1. AlKO8S2 [No. 12]: ML-r²SCAN shifted to the HSE06 gap birefringence at long wavelengths 0.0159